# Estimates from a network trained on simulations for materials that may not exist (not first-principles results)

SrSbPF12 (space group Pbam, No. 55), native fluorine interstitial (F_i) by ML-DFT-HSE06 (remark: further charges may be stable) -> acceptor ionization energy (0/-) 2.66 eV
Li4HfZnCoNiPt6 (space group P2/m, No. 10) by ML-DFT-r2SCAN -> incompressibility 147 GPa
La2TiVN5 (space group Cmc21, No. 36), absolute temperature 300 K by ML-DFT-r2SCAN -> kL (no isotope scattering) 4.0 W m-1 K-1
Li5Be2Mo8Ge14N32 (space group P-3m1) by ML-r2SCAN+rVV10 -> incompressibility 133 GPa
Cu2GaAlSe2S2 (space group C2), (101) surface by ML-DFT-r2SCAN -> E_surf 0.51 J m⁻²
CsIr2B2 (001) surface (space group Fddd, No. 70) by ML-r2SCAN+rVV10 -> E_surf 0.47 J m⁻²
Hf (10-10)/1L WSe2 contact by ML-r2SCAN+rVV10 with HSE06 band edges (remark: this method failed a lab check) -> n-type barrier height 0.76 eV
amorphous Y67Mo21Ta12 oxide by ML-DFT-r2SCAN (remark: a learned potential made the glass) -> static dielectric constant ε0 19.1
LaScO3/SrZr0.25Ti0.75O3 on YAlO3(001) by an ML model of a dielectric-dependent hybrid+SOC (remark: this method failed a lab check) -> conduction-band offset (second layer minus the first layer) -2.55 eV
SrCaIrGa (space group R3m, No. 160), neutral gallium vacancy (V_Ga), Ga-rich growth conditions by ML-r2SCAN+rVV10 -> formation energy 1.94 eV
F-43m ZnS(110) on C2/m HgCdO2(100) by ML-r2SCAN+rVV10 with HSE06 band edges -> valence-band offset (film minus the substrate) 0.41 eV
RbK2Nb3O9 (space group P4mm, No. 99) by ML-DFT-r2SCAN -> estimated band gap 1.97 eV
Ti3Zn3Pd2Pt2 (0001) surface (space group P-3m1, No. 164) by ML-DFT-r2SCAN -> workfunction 4.50 eV
a-Ga7Ge28Sb17Se48 by ML-r2SCAN+rVV10 (remark: a learned potential made the glass) -> elastic modulus (E) 29.2 GPa
Bi2MgO6 (101)/ferroelectric orthorhombic HfO2 (110) by ML-r2SCAN+rVV10 with HSE06 band edges -> valence-band offset (film minus the substrate) -0.28 eV
Ta2Se/1L MoSSe (Se side down) contact by ML-r2SCAN+rVV10 with HSE06 band edges (remark: this method failed a lab check) -> n-type barrier height 0.41 eV
TlBaF5 (space group Pbcm, No. 57) by ML-DFT-r2SCAN (remark: without LO-TO splitting) -> highest Γ-point phonon frequency 476 1/cm
ZrSiSe/1L MoSSe (S side down) contact by ML-r2SCAN+rVV10 -> unrelaxed W_sep 0.30 J m⁻²
Sc5Si3 on Si(110), with segregated Pt by ML-r2SCAN with HSE06 band edges (remark: this method failed a lab check) -> n-type barrier height 0.37 eV
BaMgGe (space group P213), (100) surface, from the bulk band edges by ML-DFT-HSE06 -> IP 2.93 eV
Pb (001)/CaF2 (111) interface by ML-r2SCAN+rVV10 with HSE06 band edges -> n-type barrier height 3.69 eV
LaAgSe2 (space group P2/m, No. 10) by ML-DFT-r2SCAN -> shear modulus 19.2 GPa
amorphous 71.5GeO2·11.7B2O3·16.8WO3 by ML-DFT-r2SCAN (remark: a learned potential made the glass) -> static dielectric constant ε0 5.75
InBiTe3O12 (space group P-1) by ML-DD-RSH-CAM with spin-orbit coupling -> estimated band gap 4.18 eV